Surrogate-model predictions

Compound	Space group	Case	Functional	Result
3C-SiC	F-43m, No. 216	sodium interstitial adjacent to an oxygen interstitial	ML-predicted HSE	pairing energy (Fermi energy at the valence band edge, positive = bound) 0.25 eV
diamond cubic Si	Fd-3m	interstitial Be next to interstitial Na	ML-HSE	pairing energy (Fermi energy at mid-gap, positive = bound) 0.41 eV
ZnGaInO4	P2/m, No. 10	gallium antisite on the zinc site adjacent to a zirconium atom occupying an indium lattice site, alloy in an ordered configuration	surrogate HSE	pairing energy (neutral defects, positive = bound) -0.25 eV